Estimates, from a fitted model

# ML-estimated bandgap [eV]; ML-estimated formation enthalpy per atom [eV/atom]; ML-estimated Debye θ [K]
La₄Ge₃S₁₂ is 2.75 -1.57 272
P₃As₂O₉ is 5.27 -2.00 319
Pr₂Te₃MoO₁₂ is 3.25 -2.15 302
Ba₀.₉₈O₃Sr₀.₀₂Ti is 3.24 -3.45 415
LaCsSe4 is 1.77 -1.42 175
Li₂KSb is 1.49 -0.64 271
R-3m Bi₁.₉₉Ca₀.₀₁Se₃ is 0.29 -0.30 181
Li₃Cs₂Cr₃S₇ is 1.56 -1.24 281
Rb₀.₀₂Na₀.₉₈LuS₂ is 4.00 -2.07 300
Fm-3m RbI0.96O0.04 is 5.19 -1.67 108
K₀.₃Cs₂.₇Bi is 0.51 -0.52 104
Na8Ga4Si2P6S29 is 3.18 -0.88 266
SnPb3S8 is 1.34 -0.37 199
Mg₄In₂Cu₆Ge₃S₁₆ is 2.22 -0.80 313
Ca₂As₂Se₃O₂ is 1.84 -1.55 234
Na₃Sr₃AlP₄ is 1.88 -0.97 314
KLaGeS3.76Se0.24 is 3.19 -1.51 223
LiSm₂TlMo₄O₁₆ is 3.32 -2.43 314
niobium trichloride (R-3) is 1.12 -1.51 219
Cs₈AgAsS₅Br₄ is 2.72 -1.39 127
GaS₀.₉Se₀.₁ is 2.56 -1.04 253
Al₀.₄₉Ga₂.₅₁Si₀.₀₀₁N₃ is 3.73 -0.88 648
InAs₅ is 0.77 -0.05 223
NaSmTe₁.₈Se₀.₂ is 1.90 -1.53 191
CsZr₀.₃₇W₁.₆₃O₆ is 3.49 -2.48 284
Fm-3m ReTe1.98Si0.02 is 0.31 -0.12 174
I4/mmm Ca3C2O5F4 is 7.17 -3.00 447
Zn₀.₅Cd₀.₉₅S₀.₀₅O₀.₅ is 1.06 -0.68 211
HoS₄MoCl is 1.77 -1.30 219
Na₂In₂SiSe₆ is 2.64 -0.86 176
GdScSe₃ is 1.24 -2.00 246
HgCaSnSe4 is 1.91 -0.85 171